formula, case, method, remark, result
alpha-elemental chromium, single rhodium impurity atom, ML-r2SCAN, -, solution energy E_sol (elemental solute reference) 0.19 eV
ScTa/a-Al2O3 gate stack, -, ML-r2SCAN, a learned potential made the glass; this method failed a lab check, effective work function (EWF) 3.46 eV